Crystal & Space group & Case & Method & Remark & Result \\
\hline
Rh5S8Tl & P-1 & - & ML-GW (G₀W₀@HSE06) & - & predicted band gap 1.10 eV \\
a-Sb44Sc5Zn51 & - & - & ML-r2SCAN+rVV10 & a learned potential made the glass & formation energy 0.01 eV/atom \\
CaLa2P2 & P4/mbm & - & ML-r2SCAN+rVV10 & - & formation energy -1.45 eV/atom \\
AgCuHgS4Si & I-4 & substitutional Mg impurity at the Cu site (Mg_Cu) & ML-HSE06 & further charges may be stable & transition level above valence band (+1/0) 1.41 eV \\